Formula & Space group & Case & Method & Specific surface energy [J/m²] \\
\hline
ScMgAg2Ge2 & P-6m2 & (0001) surface & ML-r2SCAN meta-GGA & 0.92 \\